Predictions of a model fitted to DFT for possibly hypothetical materials

| Formula | Symmetry | System | Theory | Remark | Result |
|---|---|---|---|---|---|
| IrTe₂/monolayer MoSi₂N₄ contact | - | - | ML-r2SCAN+rVV10 | - | unrelaxed interfacial cleavage energy 0.3 J m⁻² |
| Li4C4Sb | P21/m | - | ML-r2SCAN | - | predicted band gap 0.0 eV |
| Sr₅Ca₅Se₁₉ | P-43m, cubic | - | ML-r2SCAN+rVV10 | - | hole mass 2.6 m_e |
| Ca2RhSi | P21/c | - | ML-r2SCAN | - | E_form -0.7 eV atom⁻¹ |
| pyroxene-type BiGaO₃(001) with a δ-TaNi₃(100) overlayer | - | - | ML-r2SCAN+rVV10 with HSE06 band edges | this method failed a lab check | E_c − E_F at the interface 0.7 eV |
| Ta₂RuPt | Pmm2, orthorhombic | - | ML-r2SCAN | - | bulk modulus K 267 GPa |
| CrB-type TaB(101)–TiN(001) interface | - | - | ML-r2SCAN+rVV10 | this method failed a lab check | ideal work of separation (W_sep) 2.5 J m⁻² |
| AmB4O7 | Pmn21 | - | ML-r2SCAN | - | static dielectric constant ε_0 10 |
| Mn3Fe5Co2Si5 | C2 | - | ML-r2SCAN | - | orientation-averaged linear expansion coefficient α(300 K) 10 ×10⁻⁶ K⁻¹ |
| Ti₈RuC₂O₄ | Pc, monoclinic | - | ML-HSE06 | - | predicted band gap 0.0 eV |
| InAsP (P fraction 0.25)/AlGaAs (Al fraction 0.875) heterojunction on a (001) In₀.₂₅Al₀.₇₅P substrate | - | - | ML-HSE06 with spin–orbit coupling | this method failed a lab check | conduction band step from InAs₀.₇₅P₀.₂₅ to Al₀.₈₇₅Ga₀.₁₂₅As 0.6 eV |
| NbS₂/monolayer PdS₂ contact | - | - | ML-r2SCAN+rVV10 | - | unrelaxed interfacial cleavage energy 0.3 J m⁻² |
| Ba₂CuTa₇ | P-4m2, tetragonal | - | ML-r2SCAN | - | E_form 0.2 eV atom⁻¹ |
| Au2VIn | Fm-3m | In and V on each other's sites, charge: 0 | ML-r2SCAN | - | energy cost of swapping two nearby atoms 0.6 eV |
| Ir(100)/monolayer ZrSe₃ contact | - | - | ML-r2SCAN+rVV10 | - | unrelaxed interfacial cleavage energy 2.5 J m⁻² |
| α-MoB-type MoB(112)–Tl(0001) interface | - | - | ML-r2SCAN+rVV10 | this method failed a lab check | ideal work of separation (W_sep) 1.6 J m⁻² |
| Si–Sc–O–N glass (28.4 at.% Si, 7.1 at.% Sc, 58.7 at.% O and 5.8 at.% N) | - | - | an ML model of a learned potential | - | volumetric mass density 2.5 g/cm^3 |
| amorphous Lu58La42 oxynitride with 13% N | - | - | ML-r2SCAN+rVV10 | a learned potential made the glass | elastic modulus 92 GPa |
| NaYRuO4 | P21/c | - | ML-r2SCAN | - | bulk modulus K 131 GPa |
| Ti-terminated orthorhombic perovskite-type CaTiO₃(010)–Ag(001) interface | - | - | ML-r2SCAN+rVV10 with HSE06 band edges | - | E_c − E_F at the interface 0.3 eV |
| B–Nb–Ti–O glass (19.3 at.% B, 12.1 at.% Nb, 3.1 at.% Ti and 65.5 at.% O) | - | - | ML-r2SCAN with HSE06's shift | a learned potential made the glass; this method failed a lab check | predicted optical gap E_opt from Tauc extrapolation 4.4 eV |
| Ti₃Ir contact on GaN(0001) | - | - | ML-r2SCAN with HSE06 band edges | this method failed a lab check | E_c − E_F at the interface 0.5 eV |
| (010) Li₃TiSe₅ surface | Cmmm, orthorhombic | - | ML-r2SCAN+rVV10 | - | WF 5.2 eV |
| (211) LaPtC₂ surface | Amm2, orthorhombic | - | ML-RPBE | - | DFT (RPBE) adsorption energy for H* -0.8 eV |
| ordered Hg₀.₂₅Zn₀.₇₅Se | P-43m, cubic | neutral vacant Se site, Se-rich regime | ML-r2SCAN+rVV10 | - | defect formation energy 2.3 eV |
| Fe2HgZn2Si2Te8 | P-4 | temperature: 300 | ML-r2SCAN | - | lattice contribution to the thermal conductivity at 300 K (directional average, single isotope per element, r2SCAN + BTE) 2.1 W/mK |
| BaCu3Ni7Mo3O21 | P-4m2 | - | ML-r2SCAN+U | - | predicted band gap 0.1 eV |
| Y₁₂Ag₂P₂Se₃N₁₀O₆ | Pc, monoclinic | T = 300 K | ML-r2SCAN+rVV10 | - | lattice thermal conductivity κ_l in the absence of isotopic disorder 2.2 W/mK |
| Sr₂BiMoO₆ | P-1, triclinic | - | ML-r2SCAN+U and HSE06 | - | optical permittivity ε_opt 5.3 |
| amorphous B47Zr31Si22 oxynitride with 53% N | - | - | ML-r2SCAN with HSE06's shift | a learned potential made the glass; this method failed a lab check | predicted optical gap E_opt from Tauc extrapolation 3.6 eV |
| Ru3Ge | P21/m | - | ML-r2SCAN | - | predicted band gap 0.0 eV |
| GaP0.3125Sb0.6875/Ge on GaAs0.125Sb0.875(001) | - | - | ML-HSE06 with spin–orbit coupling | this method failed a lab check | conduction band step from GaP₀.₃₁₂₅Sb₀.₆₈₇₅ to Ge -0.5 eV |